A fitted model's guesses for real and hypothetical materials

Calculations on Na(110) on Sc2Si2O7(110) (thortveitite structure) with ML-r2SCAN+rVV10 with HSE06 band edges yield an electron barrier of 0.92 eV.
Calculations on amorphous Fe48P26W13Nb13 with ML-r2SCAN meta-GGA (remark: a learned potential made the glass; the modulus is about 15% above a fully relaxed glass's) yield a Young's modulus of 161 GPa.